Estimates, from a fitted model

ML-estimated enthalpy of formation ΔH_f [eV per atom]
monoclinic KCOS (C2/c, no. 15) is -1.14
Si0.7Ga0.3 is 0.00
Ca3TeO6 is -2.73
Li1.25In0.75 is -0.26
Rb2Sn is -0.29
SrEu2O4 is -3.34
K0.1Rb0.9NbO3 is -2.73
AgTbF4 is -3.27
S10Zr7 is -1.82
MnAl2O4F2 is -3.05
CeCd2 is -0.35
Li10Si4O13 is -2.82
PtNi2 is -0.09
MoBr6 is -0.53
RbBrO4 is -0.50
hexagonal Ce5P3Fe (P63/mcm, no. 193) is -1.16
CdFeSiO4F is -2.32
NdCsS8C3 is -0.66
B0.98Fe0.2Ag0.8O3 is -1.48
Sm4EuFeO9 is -3.42
YbGa3 is -0.47
Zn11Mn2 (I-43m) is -0.06
Lu3Si4Se3N2Cl13 is -1.68
Yb(CoGe)6 is -0.34